Estimates, from a fitted model

Columns: ML-estimated coefficient of thermal expansion [10⁻⁶/K]; ML-estimated ΔH_f [eV/atom]; ML-estimated volume per atom [Å³ per atom]; ML-estimated modulus of compression [GPa]; ML-estimated Young's modulus [GPa]
KLaO₆Zr₂ 8.2 -3.58 14.18 140 202
CoH₆Zn₂ 21.8 0.00 7.24 67 87
Ti6H2S13 17.4 -1.26 18.70 44 61
ScN₀.₉₅O₀.₀₅ 8.8 -2.19 11.18 220 396
I₆K₃Tb (Fm3̄m, no. 225) 34.8 -1.67 44.9 11 14.4
Fe2N0.658C0.2541B0.0079 17.7 -0.04 9.79 180 199
Li₀.₉₇Na₀.₀₃F 34.8 -3.20 8.42 66 111
CeCrTeO6 (P-31c) 6.4 -2.38 12.98 130 163